## monoclinic RhTiCl₆ (C2)
ML-r2SCAN+U+rVV10 results
K_0: 21.5 GPa

## monoclinic Er₂Be₂GeO₇ (C2/m), Ge(Be) defect
ML-DD-RSH-CAM results
remark: further charges may be stable; 4f levels left out
acceptor ionization energy (0/1-): 6.84 eV

## Pd₅In₃ in contact with GaP(100)
ML-DFT-r2SCAN results
areal energy density of the interface: 0.89 J/m2

## tetragonal La₂Pd₂AsPO₂ (P4mm), (100) slab
ML-DFT-r2SCAN results
r2SCAN-calculated hydrogen adsorption energy ΔE_H: -0.31 eV